The numbers that follow are not calculations or measurements: all are machine-learned estimates of what the specified method would give. Some random noise has been added.

Turning to the K(110)/Ta-terminated tungsten carbide-type TaN(0001) junction incorporating sulfur at a coverage of 1 ML (remark: not checked against measurements), the estimated r²SCAN relaxed work of adhesion amounts to 1.38 J/m².
The estimated r²SCAN work of separation for a layer of Al(001) on a substrate of VN(001) with fluorine at 5.3 atoms per nm² sandwiched between them (remark: not checked against measurements) is about 0.4 J/m².
The impurity-modified work of separation that estimated r²SCAN assigns to a layer of W(110) on a substrate of TiC(110) with manganese at 12.6 atoms per nm² sandwiched between them (remark: not checked against measurements) is about 5.0 J/m².
Note on an interface holding 4.5 atoms of carbon per square nanometre between Ir(111) and OsB2(110) (remark: this method has passed no lab check, and failed one on pairs that react): work of separation (relaxed, with the impurity staying on whichever surface gives the lower energy) with estimated r2SCAN+rVV10 is 3.03 J/m².
Going by estimated r²SCAN, the work of separation (relaxed, with the impurity staying on whichever surface gives the lower energy) for Re(0001) on rutile-type TiO2(101) with 11.0 atoms/nm² of oxygen where the two meet (remark: not checked against measurements) should be 0.3 J/m².
Method: estimated r²SCAN; property: work of separation; structure: ZrSi2(001) coated with In(101), with hydrogen at 1.27 monolayer coverage at the boundary (remark: not checked against measurements); value: about 0.53 J/m².
The estimated r²SCAN value of the impurity-modified work of separation for a layer of TiAl(101) on a substrate of Ti2N(101) with chromium at 8.8 atoms per nm² sandwiched between them (remark: not checked against measurements) is about 4.1 J/m².
What does estimated r2SCAN+rVV10 give for the work of adhesion (energy per area to part the interface into relaxed surfaces, leaving the impurity where the energy is lower) of TiSi(001) coated with Ga(010), with 7.6 atoms of nitrogen per square nanometre at the boundary (remark: this method has passed no lab check, and failed one on pairs that react)? 1.2 J/m².
Estimated r2SCAN+rVV10 work of separation after relaxation for Pd(001) in contact with polar orthorhombic hafnia-type HfO2(210) across an interface containing a sheet density of 1.1e15 boron atoms per cm² (remark: this method failed a lab check: a work of adhesion's change between two substrates): about 1.8 J/m².
Checked the estimated r2SCAN+rVV10 relaxed film-substrate work of separation for Au(001)/O-terminated PtCoO2(0001) with chlorine at an areal density of 11.0 nm^-2 between film and substrate (remark: this method has passed no lab check, and failed one on pairs that react) and got 0.4 J/m².
With exchange and correlation described by estimated r2SCAN+rVV10, the relaxed adhesion energy (work per area to split the interface, minimized over which surface keeps the impurity) for Bi(0001) in contact with PtSi(111) across an interface containing 1.14 ML of oxygen (remark: this method has passed no lab check, and failed one on pairs that react) is 0.44 J/m².
For Sc(0001) on MgAl2O4(001) with 11.5 atoms of hydrogen per square nanometre between them (remark: this method failed a lab check: a work of adhesion's change between two substrates), we find the estimated r2SCAN+rVV10 work of separation (relaxed separated slabs minus the joined interface, per unit area, with the impurity on its preferred side) to be 1.2 J/m².
The predicted separation energy per unit area (after relaxation, impurity kept on the side that minimizes the energy) for the Pt(111)/B-terminated TiB2(0001) interface after the addition of 3.6 atoms of sulfur per square nanometre (remark: not checked against measurements), using estimated r²SCAN, is about 1.77 J/m².
When Sn(100) in contact with B-terminated ScB2(0001) across an interface containing oxygen at a dose of 3.6e14 cm^-2 (remark: this method has passed no lab check, and failed one on pairs that react) is treated with estimated r2SCAN+rVV10, the work of separation (relaxed, with the impurity staying on whichever surface gives the lower energy) is 1.54 J/m².
